Output of a DFT surrogate for known or invented materials:

1. amorphous SiO2/HfO2 stack with an oxide layer whose cations are 75% cerium and 25% samarium: ML-DFT (r2SCAN) (remark: a learned potential made the glass; this method failed a lab check; the HfO2 is largely crystalline) threshold shift -0.476 V
2. amorphous SiO2/HfO2 stack with an oxide layer whose cations are 75% bismuth and 25% cesium: ML-DFT (r2SCAN) (remark: a learned potential made the glass; this method failed a lab check; the HfO2 is largely crystalline) threshold shift -1.211 V
3. amorphous SiO2/HfO2 with an oxide layer of 50% Nb and 50% W: ML-DFT (r2SCAN) (remark: a learned potential made the glass; this method failed a lab check; the HfO2 is largely crystalline) threshold shift -0.215 V
4. amorphous SiO2/HfO2 stack with an oxide layer whose cations are 75% tantalum and 25% scandium: ML-DFT (r2SCAN) (remark: a learned potential made the glass; this method failed a lab check; the HfO2 is largely crystalline) threshold shift -0.119 V
5. amorphous SiO2/HfO2 stack with an oxide layer whose cations are 75% strontium and 25% zirconium: ML-DFT (r2SCAN) (remark: a learned potential made the glass; this method failed a lab check; the HfO2 is largely crystalline) threshold shift -0.946 V
6. amorphous SiO2/HfO2 stack with an oxide layer whose cations are 75% ytterbium and 25% aluminum: ML-DFT (r2SCAN) (remark: a learned potential made the glass; this method failed a lab check; the HfO2 is largely crystalline) threshold shift -0.186 V
7. amorphous SiO2/HfO2 with an oxide layer of 75% Ho and 25% Be: ML-DFT (r2SCAN) (remark: a learned potential made the glass; this method failed a lab check; the HfO2 is largely crystalline) threshold shift -0.279 V
8. amorphous SiO2/HfO2 stack with an oxide layer whose cations are 50% dysprosium and 50% molybdenum: ML-DFT (r2SCAN) (remark: a learned potential made the glass; this method failed a lab check; the HfO2 is largely crystalline) threshold shift -0.237 V
9. amorphous SiO2/HfO2 stack with an oxide layer whose cations are 75% promethium and 25% vanadium: ML-DFT (r2SCAN) (remark: a learned potential made the glass; this method failed a lab check; the HfO2 is largely crystalline) threshold shift -0.419 V
10. amorphous SiO2/HfO2 with an oxide layer of 75% Dy and 25% Zr: ML-DFT (r2SCAN) (remark: a learned potential made the glass; this method failed a lab check; the HfO2 is largely crystalline) threshold shift -0.311 V
11. amorphous SiO2/HfO2 stack with an oxide layer whose cations are 75% neodymium and 25% barium: ML-DFT (r2SCAN) (remark: a learned potential made the glass; this method failed a lab check; the HfO2 is largely crystalline) threshold shift -0.848 V
12. amorphous SiO2/HfO2 with an oxide layer of 50% B and 50% Sc: ML-DFT (r2SCAN) (remark: a learned potential made the glass; this method failed a lab check; the HfO2 is largely crystalline) threshold shift -0.173 V